Output of a DFT surrogate for known or invented materials (not simulated directly).

| compound | symmetry | case | method | remark | result |
|---|---|---|---|---|---|
| melt-quenched amorphous W$_{46}$Ni$_{43}$Hf$_{11}$ (at.%) | - | - | ML-r²SCAN | a learned potential made the glass | formation energy per atom 0.1 eV/atom |
| CeCoH$_3$ | Cmcm | (001) surface plane | ML-r²SCAN | - | surface energy 1.2 J m-2 |
| ScRu$_2$Cu | I4/mmm | - | ML-r²SCAN | - | plasma energy ħω_p 4.6 eV |
| crystalline WReN$_2$ on an a-HfO$_2$ substrate | - | - | ML-r²SCAN | a learned potential made the glass; this method failed a lab check | effective work function of the metal on the dielectric 4.7 eV |